# Machine-learning estimates for materials that may not exist (not first-principles results)

Calculations on SrZnGaAl2 [Imm2] with ML-DFT-r2SCAN yield a plasma energy ħω_p of 4.84 eV.
With ML-r²SCAN+rVV10, we obtain for NbMo2Se4S2 [R3m] a plasma energy ħω_p of 1.32 eV.
With ML-DFT-r2SCAN, we obtain for TiV5InC4 (titanium vanadium indium carbide) [P2/m] a plasma energy ħω_p of 2.78 eV.
Calculations on Sc7TeS7 [I4mm] with ML-DFT-r2SCAN yield a plasma energy ħω_p of 3.82 eV.
With ML-DFT-r2SCAN, we obtain for La4Sc4Zn6CoNi [Pm] a plasma energy ħω_p of 2.09 eV.
Calculations on AuSn4 intermetallic [P21/c] with ML-DFT-r2SCAN yield a plasma energy ħω_p of 5.30 eV.
With ML-DFT-r2SCAN, we obtain for Y2NiGa3 intermetallic [P6/mmm] a plasma energy ħω_p of 3.93 eV.
Calculations on Ba6Eu7In28BiAu12 [P-3m1] with ML-DFT-r2SCAN yield a plasma energy ħω_p of 2.17 eV.
With ML-DFT-r2SCAN, we obtain for LiSc4Fe3Ir8 intermetallic [Pm-3m] a plasma energy ħω_p of 4.01 eV.
Calculations on NbMn2Co4 [R3] with ML-DFT-r2SCAN yield a plasma energy ħω_p of 2.45 eV.
Calculations on LaScZn2Al2 intermetallic [P-3m1] with ML-DFT-r2SCAN yield a plasma energy ħω_p of 3.61 eV.
Calculations on NbNiMg intermetallic [P-62m] with ML-DFT-r2SCAN yield a plasma energy ħω_p of 3.11 eV.
Calculations on Nb5Cr4Fe [P4/mmm] with ML-DFT-r2SCAN yield a plasma energy ħω_p (r2SCAN) of 5.14 eV.
With ML-DFT-r2SCAN, we obtain for SrAg4SbPN [F-43m] a plasma energy ħω_p of 3.46 eV.
With ML-DFT-r2SCAN, we obtain for Ga14FeCo intermetallic [P4/mmm] a plasma energy ħω_p of 5.15 eV.
Calculations on Hf4P2N [Pbam] with ML-DFT-r2SCAN yield a plasma energy ħω_p of 2.88 eV.